Output of a DFT surrogate for known or invented materials

We ran ML-r²SCAN on hexagonal Au2ZnGa2 in P63/mmc and found that its modulus of elasticity in shear is 21.3 GPa.
We ran ML-r²SCAN on monoclinic cesium metatantalate (CsTaO3) in P21/c and found that its modulus of elasticity in shear is 20.6 GPa.
When Sr3PbS4 in Pm-3m is calculated with ML-r²SCAN+rVV10, the modulus of elasticity in shear is 33.9 GPa.
When hexagonal Ca8TeSe8F3 in P-6 is calculated with ML-r²SCAN, the modulus of elasticity in shear is 25.6 GPa.